Within ML-HSE06 with spin–orbit coupling, the In$_x$Ga$_{1-x}$As (x = 0.4375)–Al$_{0.375}$Ga$_{0.625}$As$_{0.1875}$Sb$_{0.8125}$ heterointerface, pseudomorphic on GaSb(001) (remark: this method failed a lab check) is found to have a barrier height for electrons going from In$_{0.4375}$Ga$_{0.5625}$As to Al$_{0.375}$Ga$_{0.625}$As$_{0.1875}$Sb$_{0.8125}$ of 1.0 eV.
the InAs$_{1-x}$Sb$_x$ (x = 0.0625)–ZnTe heterointerface, pseudomorphic on GaSb(001) was studied in ML-HSE06 with spin–orbit coupling (remark: this method failed a lab check), where its barrier height for electrons going from InAs$_{0.9375}$Sb$_{0.0625}$ to ZnTe equals 1.6 eV.
Within ML-HSE06 with spin–orbit coupling, the In$_{0.125}$Ga$_{0.875}$As$_{0.5625}$Sb$_{0.4375}$–Cd$_{0.375}$Mg$_{0.625}$S$_{0.3125}$Se$_{0.6875}$ heterointerface, pseudomorphic on Zn$_{0.625}$Cd$_{0.375}$Se(001) (remark: this method failed a lab check) is found to have a barrier height for electrons going from In$_{0.125}$Ga$_{0.875}$As$_{0.5625}$Sb$_{0.4375}$ to Cd$_{0.375}$Mg$_{0.625}$S$_{0.3125}$Se$_{0.6875}$ of 0.1 eV.
Within ML-HSE06 with spin–orbit coupling, the In$_x$Al$_{1-x}$P (x = 0.625)–Al$_{0.8125}$Ga$_{0.1875}$As$_{0.25}$P$_{0.75}$ heterointerface, pseudomorphic on InP(001) (remark: this method failed a lab check) is found to have a barrier height for electrons going from In$_{0.625}$Al$_{0.375}$P to Al$_{0.8125}$Ga$_{0.1875}$As$_{0.25}$P$_{0.75}$ of -0.4 eV.